Output of a DFT surrogate for known or invented materials (not simulated directly)

When K2W3O9(TeO3) (space group P42/mcm) is calculated with ML-DFT-r2SCAN, the estimated dE_g^dir/d ln V is 0.62 eV.